| formula | symmetry | system | functional | result |
|---|---|---|---|---|
| Rh3MnTe8 | C2/m | (20-1) surface | an ML model of the study of adsorption in HSE06+D4 (starting from r²SCAN's structures) | energy change on chlorine adsorption using the HSE06 hybrid functional with Grimme's D4 dispersion -0.09 eV |
| Ba₂O₁₃Zr₆ | C2/m, No. 12 | vacancy-mediated barium self-diffusion, ion charge: 2, path: the easiest | ML-HSE06 on a learned potential's paths | migration energy 2.33 eV |